# Surrogate-model predictions for known or invented materials (not first-principles results)

[ML-r2SCAN] Fe2CO5 [P2/m], (10-1) surface: E_surf = 0.6 J/m^2